Al2CuSi8Ni11Rh4 in Pmm2 by ML-PBEsol => resistivity ρ at 300 K 22.8 micro-ohm cm
niobium subnitride in Pnnm by ML-PBEsol + spin-orbit coupling => resistivity ρ at 300 K 24.4 micro-ohm cm
Al9Ga3AuSc2Si in Pmmm by ML-r2SCAN => resistivity ρ at 300 K 14.6 micro-ohm cm
AlCuSc2 in P4/mmm by ML-PBEsol + spin-orbit coupling => resistivity ρ at 300 K 30.9 micro-ohm cm
Tl2Sb2Pd5F5 in Fmmm by ML-r2SCAN => resistivity ρ at 300 K 61 micro-ohm cm
AlZrCu2 in P63/mmc by ML-PBEsol => resistivity ρ at 300 K 30.3 micro-ohm cm
AuRu4Tc4Zr2C3 in P63/mmc by ML-PBEsol => resistivity ρ at 300 K 69 micro-ohm cm
BeZr2B3 in Imm2 by ML-r2SCAN => resistivity ρ at 300 K 10.9 micro-ohm cm